Surrogate-model predictions

| formula | system | functional | result |
|---|---|---|---|
| alpha-quartz GeO2 | C on O's site next to Hf on Ge's site | ML-estimated HSE06 | energy released by the reaction C_O(+2) + Hf_Ge(0) → C_O–Hf_Ge(+2) 0.38 eV |
| wurtzite GaN | nitrogen atom at an interstitial site beside a Ga_i interstitial | surrogate HSE06 | binding energy (attraction positive) for Ga_i(+2) + N_i(0) → Ga_i–N_i(+2) 2.69 eV |